Learned estimates of DFT results for real and hypothetical materials (not simulated directly)

HfZn2 on a BP (001) substrate | ML-r²SCAN with HSE06 band edges (remark: this method failed a lab check) | Ec − EF at the interface 1.01 eV
LaPd5 on Ge(111) | ML-r²SCAN with HSE06 band edges (remark: this method failed a lab check) | Ec − EF at the interface 0.64 eV